Machine-learning estimates, not calculations

4H-CSi, Si-site Ga adjacent to Si-site Sn | ML-hybrid DFT (HSE06) | binding energy for Ga(Si)⁰ + Sn(Si)⁰ -> (Ga(Si)-Sn(Si))⁰ (positive means attraction): 0 eV
baddeleyite-type HfO2, Hf-site As adjacent to Hf-site Ba | surrogate hybrid DFT (HSE06) | binding energy for As(Hf)³⁻ + Ba(Hf)²⁻ -> (As(Hf)-Ba(Hf))⁵⁻ (positive means attraction): -0.71 eV
monoclinic ZrO2 in P21/c, Na on Zr's site next to Nb on Zr's site | ML-estimated hybrid DFT (HSE06) (remark: shallow levels aren't counted) | (2+/0) CTL above the VBM: 0.56 eV
diamond cubic Si in Fd-3m, substitutional As impurity adjacent to a substitutional Pd impurity | surrogate hybrid DFT (HSE06) | binding energy for As(Si)⁺ + Pd(Si)⁻ -> (As(Si)-Pd(Si))⁰ (positive means attraction): 0.77 eV
corundum (Al2O3), Al-site La adjacent to an interstitial K atom | ML-estimated hybrid DFT (HSE06) (remark: shallow levels aren't counted) | (3+/2+) CTL above the VBM: 0.08 eV